# Machine-learning estimates (not first-principles results)

crystal; symmetry; functional; birefringence at 589 nm
Mg14InCoO16; Pmmm; ML-r2SCAN+U shifted to the HSE06 gap; 0.094
S8Sn2Zr3; C2/m, monoclinic; ML-r2SCAN+rVV10 shifted to the HSE06 gap; 0.67
CdCl3FNa2; Immm, orthorhombic; ML-r2SCAN+rVV10 shifted to the HSE06 gap; 0.064
FrCuSbIrAu2Se6; P1; ML-r2SCAN+rVV10 shifted to the HSE06 gap; 0.66
CsGaO6Ti2; C2/c, monoclinic; ML-r2SCAN shifted to the HSE06 gap; 0.089
AlK2O4; Pnma, orthorhombic; ML-r2SCAN shifted to the HSE06 gap; 0.090
BaCaS2; R-3m; ML-r2SCAN+rVV10 shifted to the HSE06 gap; 0.0179
AgBiF4; Pnma, orthorhombic; ML-r2SCAN shifted to the HSE06 gap; 0.0204
TiInF6; C2/m; ML-r2SCAN+rVV10 shifted to the HSE06 gap; 0.0218
BaSe3Zr; Pnma, orthorhombic; ML-r2SCAN+rVV10 shifted to the HSE06 gap; 0.37
CdN6O18Sr2; P1, triclinic; ML-r2SCAN shifted to the HSE06 gap; 0.128
Cl3DyNY; Pbcn, orthorhombic; ML-r2SCAN shifted to the HSE06 gap; 0.065